amorphous Si81Mg16Ta3 oxynitride with 40% N
functional: ML-r2SCAN meta-GGA
remark: a learned potential made the glass
estimated electronic gap counting tail states: 3.09 eV

junction between InGaAs (In content 12.5%) and InGaAs (In content 6.25%) on GaAs(110)
functional: ML-HSE06 + SOC
remark: this method failed a lab check
band offset VBM(In0.125Ga0.875As) − VBM(In0.0625Ga0.9375As): 0.04 eV

CoGa3/SiGe(001) Schottky junction
functional: ML-r2SCAN meta-GGA
specific interface energy γi: 0.86 J m-2

amorphous Si64Ge23Ta13 oxide
functional: ML-r²SCAN+rVV10
remark: a learned potential made the glass
formation energy per atom: -2.69 eV/atom